Learned estimates of DFT results for possibly hypothetical materials (not calculations):

crystal, theory, remark, W_sep [J m-2]
Ir(111) on Al-ended Nb2AlC(0001) (211 MAX structure), ML-r²SCAN+rVV10, this method failed a lab check, 5.03
Na(110)/B-type pentoxide-type Ta2O5(100) interface, ML-r²SCAN+rVV10, this method failed a lab check, 0.94